Surrogate-model predictions

Calculations on Y on Ga's site next to interstitial K in zinc-blende GaAs [F-43m] with ML-estimated HSE yield a binding energy (positive if they attract) (Fermi level at the conduction band's bottom) of 0.12 eV.
Calculations on Cl substituting for O neighboring Ge substituting for Al in θ-Al2O3 with ML-estimated HSE yield a binding energy (positive if they attract) (Cl_O(-1) + Ge_Al(-1) → Cl_O–Ge_Al(-2)) of 0.81 eV.
Calculations on Cl substituting for N neighboring a native Ga interstitial in hexagonal GaN with surrogate HSE yield a binding energy (positive if they attract) (between neutral defects) of 0.68 eV.
Calculations on C substituting for Be neighboring a Be monovacancy in bromellite (BeO) with surrogate HSE yield a binding energy (positive if they attract) (Fermi level at mid-gap) of 3.16 eV.
Calculations on Cl substituting for P neighboring the O interstitial in cubic InP [F-43m, cubic] with surrogate HSE yield a binding energy (positive if they attract) (Cl_P(+2) + O_i(0) → Cl_P–O_i(+2)) of 0.23 eV.
Calculations on C substituting for Mo neighboring Cl substituting for S in molybdenite (MoS2) [P6_3/mmc, hexagonal] with ML-estimated HSE yield a binding energy (positive if they attract) (between neutral defects) of 1.64 eV.
Calculations on Co substituting for Si neighboring Sn substituting for Ge in zinc blende SiGe [F-43m, cubic] (alloy in an ordered configuration) with ML-predicted HSE yield a binding energy (positive if they attract) (Fermi level at the conduction band's bottom) of 0.11 eV.
With estimated HSE, we obtain for a substitutional Be impurity neighboring the F interstitial in cubic diamond (C) a binding energy (positive if they attract) (Be_C(-2) + F_i(-1) → Be_C–F_i(-3)) of -1.86 eV.